Machine-learning estimates, not calculations

According to ML-predicted r²SCAN+rVV10, Fm-3m Pt(110) on P4mm BaTiO3(110) (remark: this method failed a lab check: work of separation) has a work of separation of 1.64 J/m². According to ML-predicted r²SCAN+rVV10, R-3 CaPtF6(01-12) on P-3m1 MgAl2C2(0001) has a work of separation of 2 J/m². According to ML-predicted r²SCAN+rVV10, a film of Nb<sub>2</sub>B<sub>3</sub> (010) on Ba<sub>2</sub>ZnSb<sub>2</sub> (010) (remark: this method failed a lab check: work of separation) has a work of separation of 1.42 J/m². At the ML-predicted r²SCAN+rVV10 level, a film of Pt<sub>2</sub>Ge (10-10) on Mo<sub>3</sub>Ga (110) shows a work of separation of 4.67 J/m². At the ML-predicted r²SCAN+rVV10 level, a film of Mo<sub>5</sub>Si<sub>3</sub> (100) on YZn (110) shows a work of separation of 3.21 J/m². At the ML-predicted r²SCAN+rVV10 level, CoAl(110) on SrO(110) (rock salt structure) (remark: this method failed a lab check: a work of adhesion's change between two substrates) shows a work of separation of 1.34 J/m². At the ML-predicted r²SCAN+rVV10 level, P42/mnm MnO2(100) on Pn-3m Cu2O(110) shows a work of separation of 1.47 J/m². At the ML-predicted r²SCAN+rVV10 level, a film of RuTe<sub>2</sub> (111) on TlBiTe<sub>2</sub> (0001) shows a work of separation of 0.67 J/m². At the ML-predicted r²SCAN+rVV10 level, a film of IrGe (001) on AlGaN<sub>2</sub> (100) [wurtzite (11-20)] (remark: this method failed a lab check: work of separation) shows a work of separation of 2.33 J/m². At the ML-predicted r²SCAN+rVV10 level, a film of Ca<sub>2</sub>Ta<sub>2</sub>O<sub>7</sub> (100) on SrCO<sub>3</sub> (101) shows a work of separation of 0.83 J/m². At the ML-predicted r²SCAN+rVV10 level, R-3 Ba2BiSbO6(01-12) on Pm-3m BaZrO3(100) shows a work of separation of 1.64 J/m². At the ML-predicted r²SCAN+rVV10 level, In (101) bonded to RuO<sub>2</sub> (101) (remark: this method has passed no lab check, and failed one on pairs that react) shows a work of separation of 1.58 J/m². At the ML-predicted r²SCAN+rVV10 level, P63/mmc Ti2AlC(0001) on Pnma PbBr2(001) (remark: this method failed a lab check: work of separation) shows a work of separation of 2.15 J/m². According to ML-predicted r²SCAN+rVV10, Cd (0001) bonded to Zr-terminated ZrB<sub>2</sub> (0001) (remark: this method has passed no lab check, and failed one on pairs that react) has a work of separation of 2.79 J/m². At the ML-predicted r²SCAN+rVV10 level, a film of PtGe<sub>2</sub> (110) on Th (110) shows a work of separation of 3.18 J/m². According to ML-predicted r²SCAN+rVV10, a film of Co<sub>2</sub>FeGa (100) on Sr<sub>3</sub>P<sub>4</sub> (100) (remark: this method failed a lab check: work of separation) has a work of separation of 2.95 J/m². According to ML-predicted r²SCAN+rVV10, a film of Ni (110) on Bi<sub>2</sub>O<sub>2</sub>Se (103) (remark: this method failed a lab check: work of separation) has a work of separation of 1.93 J/m². At the ML-predicted r²SCAN+rVV10 level, a film of LiGa (110) on ThNi<sub>2</sub> (0001) shows a work of separation of 2.85 J/m². At the ML-predicted r²SCAN+rVV10 level, a film of YB<sub>6</sub> (110) on Pt<sub>3</sub>Ge (112) shows a work of separation of 3.5 J/m². At the ML-predicted r²SCAN+rVV10 level, a film of Zn (0001) on Fe<sub>3</sub>Al<sub>2</sub>Si<sub>4</sub> (001) shows a work of separation of 2.33 J/m². At the ML-predicted r²SCAN+rVV10 level, a film of SrF<sub>2</sub> (111) on SrWO<sub>4</sub> (101) shows a work of separation of 0.51 J/m². At the ML-predicted r²SCAN+rVV10 level, I4/mcm Mo2B(001) on Fd-3m ZrMo2(100) shows a work of separation of 5.34 J/m². According to ML-predicted r²SCAN+rVV10, Al (111) bonded to W<sub>2</sub>B (101) (remark: this method has passed no lab check, and failed one on pairs that react) has a work of separation of 3.95 J/m². At the ML-predicted r²SCAN+rVV10 level, R-3m MgAl2Se4(0001) on F-43m BP(110) shows a work of separation of 0.25 J/m².